Estimates from a network trained on simulations for real and hypothetical materials.

[ML-HSE] Na2S (space group Fm-3m), Cl on S's site (remark: further charges may be stable): E(+1/0) - E_VBM = 3.44 eV
[ML-r2SCAN+rVV10 with HSE06 band edges] LaP (100) (Fm-3m)/KMnF3 (100) (Pm-3m) stack: valence-band offset (LaP minus KMnF3) = 2.68 eV